| Compound | Theory | Remark | Electron barrier [eV] |
|---|---|---|---|
| 1L SnO/Nb₂CS₂ interface | ML-r²SCAN+rVV10 with HSE06 band edges | this method failed a lab check | 3.14 |
| 1L α-In₂Se₃ (tetrahedral In down)/Os(0001) interface | ML-r²SCAN+rVV10 with HSE06 band edges | this method failed a lab check | 0.13 |
| 1L ZrS₂/TiS₂ interface | ML-r²SCAN+rVV10 with HSE06 band edges | this method failed a lab check | 0.86 |
| 1L MoS₂/NiSi₂(111) interface | ML-r²SCAN+rVV10 with HSE06 band edges | this method failed a lab check | 0.50 |
| monolayer WSSe (S side down) on Zn(0001) | ML-r²SCAN+rVV10 with HSE06 band edges | this method failed a lab check | 0.37 |
| 1L WSSe (Se side down)/Mo(110) interface | ML-r²SCAN+rVV10 with HSE06 band edges | this method failed a lab check | 0.89 |
| 1L MoTe₂/Td-WTe₂ interface | ML-r²SCAN+rVV10 with HSE06 band edges | this method failed a lab check | 0.97 |
| 1L InSe/Sb(0001) interface | ML-r²SCAN+rVV10 with HSE06 band edges | this method failed a lab check | 0.39 |